Estimates, from a fitted model

For each compound: ML-estimated ΔH_f [eV/atom]; ML-estimated Young's modulus E [GPa]
MgSn$_{2}$ | -0.14, 43.7
Si0.03Zr0.97N0.91 | -1.89, 383
NbNi$_{2}$ | -0.23, 216
LiCr$_{2}$ | 0.17, 102
NaPO$_{2}$F$_{2}$ (No. 63) | -2.73, 34.4
CoCl$_{3}$ (cobalt(III) chloride) | -0.87, 35.1
Si$_{3}$Co | -0.19, 209
Y$_{3}$In$_{2}$ | -0.55, 72
YbIn$_{2}$F$_{9}$ | -3.30, 81
CaPb (I41/acd) | -0.61, 43.2
Ta$_{5}$Al$_{3}$ | -0.27, 241
Bi$_{2}$VIn | -0.08, 59
DyNO$_{3}$ | -1.96, 84
DyBr$_{3}$O$_{9}$ | -0.66, 47.7
CaCeO$_{3}$ | -3.56, 156
Mn3La2Se6 | -1.49, 69
NaDyF$_{4}$ | -4.00, 87
DyOs$_{2}$ | -0.28, 209
Cr$_{0.94}$Al$_{0.06}$Se | -0.67, 57
Ag3Ge7 | 0.08, 69
Tm$_{2}$TiSi$_{3}$O$_{11}$ | -3.42, 196
FeGeCu$_{2}$ | -0.01, 155
BaSc$_{3}$Zn$_{13}$Mo$_{6}$ | -0.18, 136
CuNiS$_{2}$ | -0.40, 74